Estimated by a model fitted to DFT

compound & method & remark & work of separation [J/m2] \\
\hline
C2/m CuAl(001) on top of Pm-3m RbAu(110) & ML-predicted r2SCAN+rVV10 & this method failed a lab check: work of separation & 1.39 \\
I4/mmm TiAl3(101) on top of P-6m2 LiPd(0001) & ML-predicted r2SCAN+rVV10 & - & 3.67 \\
Fm-3m Cu(110) on top of Pnma Ca2SiO4(010) & ML-predicted r2SCAN+rVV10 & this method failed a lab check: work of separation & 1.14 \\
P63/mmc InGaO3(11-20) on top of Pnnm FeAs2(101) & ML-predicted r2SCAN+rVV10 & - & 1.49 \\